Estimates, from a fitted model

# ML-estimated elastic stiffness c_11 [gigapascals]; ML-estimated average volume per atom [Å³]; ML-estimated θ_D [K]
Na0.25K0.75Cl, 42 28.8 245
ZnSi, 140 17.01 408
K9Sb3MoO11, 49 20.2 247
KV(HO2)2 (I-42d), 57 12.77 326
hexagonal TiB1.773Se0.197 (P6/mmm), 520 9.36 940
EuLiF3 (Pm-3m), 130 12.12 394
Fe0.7Ti0.3, 250 12.77 490
VFeSi, 280 12.26 521